| crystal | space group | system | theory | remark | result |
|---|---|---|---|---|---|
| B27-TiB(001) on tetragonal SnO2(100) | - | - | ML-r2SCAN+rVV10 | this method failed a lab check | W_sep 4.5 J/m² |
| hexagonal InN(0001)A/orthorhombic P2O5(100) heterojunction | - | - | ML-r2SCAN+rVV10 with HSE06 band edges | - | barrier height for holes going from InN to P2O5 3.7 eV |
| monoclinic Fe3GeN2O10 | #14 | - | ML-r2SCAN+U and HSE06 | - | electronic contribution to the dielectric constant 3.4 |
| tetragonal Mo5Si3(100) contact to monoclinic HfO2(10-1) | - | - | ML-r2SCAN+rVV10 with HSE06 band edges | this method failed a lab check | barrier height ΦBn 1.7 eV |
| tetragonal Cu4MgO3 | #112 | - | ML-DFT (r2SCAN) | - | hole mass 2.7 m₀ |
| amorphous Ti51Bi35La8Cu6 oxide | - | - | ML-r2SCAN+rVV10 | a learned potential made the glass | material density 6.3 g/cm3 |
| tetragonal MgY2GeN4 (1 0 1) | #121 | - | ML-DFT (r2SCAN) | - | VBM depth below vacuum 3.5 eV |
| orthorhombic RbC3O3N7 | #29 | interstitial O (O_i) | ML-hybrid DFT (HSE06) | further charges may be stable | transition level ε(+/0) measured from the VBM 0.8 eV |
| rhombohedral NiSbTeSe | #160 | - | ML-DFT (PBEsol) | - | incompressibility 53 GPa |
| non-crystalline Sb28Se65Te7 | - | - | ML-r2SCAN+rVV10 | a learned potential made the glass | material density 5.1 g/cm3 |
| LiTeOF5 | P-1 | - | ML-DFT (r2SCAN) | - | hole mass 16 m₀ |
| non-crystalline As43Si4Te40S13 | - | - | ML-r2SCAN+D3 | a learned potential made the glass | formation energy 0.0 eV/atom |
| interface of GaSb0.625P0.375 with Ga0.875In0.125As on GaAs(001) | - | - | ML-HSE06 with spin–orbit coupling | this method failed a lab check | barrier height for holes going from GaP0.375Sb0.625 to In0.125Ga0.875As 0.6 eV |
| Pb2InPaS6 | P21/c | neutral In vacancy, In-rich | ML-r2SCAN+rVV10 | - | formation enthalpy 4.1 eV |
| a-SiO2/(Po,Bi)Ox/a-HfO2 (Po:Bi = 75:25 in the interlayer) | - | - | ML-DFT (r2SCAN) | a learned potential made the glass; this method failed a lab check; the HfO2 is largely crystalline | Vt shift -0.82 V |
| non-crystalline As25Sb14Nb39Se22 | - | - | ML-r2SCAN+rVV10 | a learned potential made the glass | material density 6.3 g/cm3 |